Estimates, from a fitted model

# ML-estimated second-order elastic constant C11 [GPa]; ML-estimated formation enthalpy [eV/atom]; ML-estimated average atomic volume [Å³]
Bi12 Dy4 La1 86 -0.61 29.9
Si1 Zr3 198 -0.63 20.3
Mg0.91Fe0.09O 295 -2.94 9.51
F 6.3 -0.22 15.15
F3 N1 Zn3 184 -1.81 11.45
Er1 F4 Rb1 92 -3.97 16.92
Bi₃.₄₃Co₀.₅₇ 64 0.06 29.1
Pt₀.₉₃Ni₀.₀₇ (No. 225) 342 0.03 14.80